Estimates for ideal, clean interfaces

Task: estimate the estimated r2SCAN+rVV10 result for the Pt(111)–brookite-type TiO2(001) interface (remark: this method failed a lab check: a work of adhesion's change between two substrates).
Answer: work of separation 1.18 J/m2

Task: estimate the estimated r2SCAN+rVV10 result for hexagonal Ta5N6(0001) on a corundum-type Mg4Nb2O9(0001) substrate (remark: this method failed a lab check: work of separation).
Answer: work of separation 3.94 J/m2

Q: What does estimated r2SCAN+rVV10 give for cubic SrHg(110) on a rock-salt HoAs(100) substrate?
A: The work of separation is 1.2 J/m2.

Task: estimate the estimated r2SCAN+rVV10 result for orthorhombic Sb2Se3(100) on an orthorhombic SrSnO3(001) substrate.
Answer: work of separation 0.63 J/m2

Task: estimate the estimated r2SCAN+rVV10 result for Pnma TiB(101) on F-43m ZnS(100) (remark: this method failed a lab check: work of separation).
Answer: work of separation 2.88 J/m2

Task: estimate the estimated r2SCAN+rVV10 result for hexagonal Nb4AlC3(0001) on a tetragonal Ca4As2O(101) substrate (remark: this method failed a lab check: work of separation).
Answer: work of separation 1.8 J/m2

Task: estimate the estimated r2SCAN+rVV10 result for orthorhombic ThS2(011) on a cubic Ge(110) substrate.
Answer: work of separation 1.1 J/m2

Q: What does estimated r2SCAN+rVV10 give for monoclinic SrGa4O7(100) on a hexagonal WS2(0001) substrate?
A: The work of separation is 0.32 J/m2.

Task: estimate the estimated r2SCAN+rVV10 result for Pm-3m AuZn(110) on I4/mmm HfH2(112).
Answer: work of separation 2.39 J/m2

Q: What does estimated r2SCAN+rVV10 give for the TiN(001)–Sb2O3(100) interface (remark: this method failed a lab check: a work of adhesion's change between two substrates)?
A: The work of separation is 0.43 J/m2.

Task: estimate the estimated r2SCAN+rVV10 result for the Al3Sc(111)–Ta-terminated Ta2N(10−11) interface (remark: this method has passed no lab check, and failed one on pairs that react).
Answer: work of separation 3.5 J/m2

Task: estimate the estimated r2SCAN+rVV10 result for fcc Rh(111) on a MoSi2-type OsAl2(001) substrate (remark: this method failed a lab check: work of separation).
Answer: work of separation 4.46 J/m2

Q: What does estimated r2SCAN+rVV10 give for CsCl-type TmTl(111) on a hexagonal SrPd5(10-10) substrate?
A: The work of separation is 3.75 J/m2.

Task: estimate the estimated r2SCAN+rVV10 result for tetragonal ZrS(001) on an orthorhombic Nb5B6(010) substrate.
Answer: work of separation 2.57 J/m2

Task: estimate the estimated r2SCAN+rVV10 result for the Cu(111)–Si-terminated Mo5Si3(110) interface (remark: this method has passed no lab check, and failed one on pairs that react).
Answer: work of separation 3.12 J/m2

Q: What does estimated r2SCAN+rVV10 give for Pnma MoGe2(100) on Fd-3m YRh2(111)?
A: The work of separation is 3.32 J/m2.

Task: estimate the estimated r2SCAN+rVV10 result for hexagonal TlInS2(0001) on a hexagonal PbI2(0001) [4H polytype] substrate.
Answer: work of separation 0.18 J/m2

Task: estimate the estimated r2SCAN+rVV10 result for fcc Rh(111) on an orthorhombic Ta3N5(001) substrate (remark: this method failed a lab check: work of separation).
Answer: work of separation 2.48 J/m2

Task: estimate the estimated r2SCAN+rVV10 result for cubic Cu3Au(111) on a tetragonal TiH2(101) substrate.
Answer: work of separation 2.13 J/m2

Task: estimate the estimated r2SCAN+rVV10 result for hexagonal Mo2GaC(0001) on a hexagonal Hf(10-10) substrate.
Answer: work of separation 4.91 J/m2

Task: estimate the estimated r2SCAN+rVV10 result for monoclinic Ni3Sn4(100) on an orthorhombic K2PtS2(001) substrate (remark: this method failed a lab check: work of separation).
Answer: work of separation 0.43 J/m2

Task: estimate the estimated r2SCAN+rVV10 result for Fm-3m VH2(110) on P63/mmc Al5C3N(0001) (remark: this method failed a lab check: work of separation).
Answer: work of separation 1.96 J/m2

Q: What does estimated r2SCAN+rVV10 give for tetragonal Nb5Se4(110) on a trigonal TiS2(0001) substrate (remark: this method failed a lab check: work of separation)?
A: The work of separation is 0.77 J/m2.

Q: What does estimated r2SCAN+rVV10 give for rhombohedral SbI3(01-12) on a tetragonal PtS(112) substrate?
A: The work of separation is 0.72 J/m2.

Q: What does estimated r2SCAN+rVV10 give for SiO2(110) (I-42d) on a trigonal BeF2(10-11) substrate?
A: The work of separation is 1.98 J/m2.

Q: What does estimated r2SCAN+rVV10 give for fcc Cu(110) on a tetragonal Ba2HfS4(110) substrate (remark: this method failed a lab check: work of separation)?
A: The work of separation is 1.27 J/m2.

Task: estimate the estimated r2SCAN+rVV10 result for tetragonal FePt(100) on a tetragonal Bi2O2Te(103) substrate (remark: this method failed a lab check: work of separation).
Answer: work of separation 1.84 J/m2

Q: What does estimated r2SCAN+rVV10 give for the Sc(0001)–Hf-terminated SrHfO3(010) interface (remark: this method failed a lab check: a work of adhesion's change between two substrates)?
A: The work of separation is 1.81 J/m2.

Task: estimate the estimated r2SCAN+rVV10 result for monoclinic HfTe3(001) on a bcc K(100) substrate.
Answer: work of separation 1.01 J/m2

Q: What does estimated r2SCAN+rVV10 give for tetragonal BaTiO3(100) on a sulvanite-type Cu3VSe4(100) substrate?
A: The work of separation is 0.99 J/m2.

Q: What does estimated r2SCAN+rVV10 give for C49 ZrSi2(021) on a rhombohedral Sb2Te2Se(0001) substrate (remark: this method failed a lab check: work of separation)?
A: The work of separation is 0.48 J/m2.

Q: What does estimated r2SCAN+rVV10 give for cubic YSb(100) on a fcc Ag(110) substrate?
A: The work of separation is 1.29 J/m2.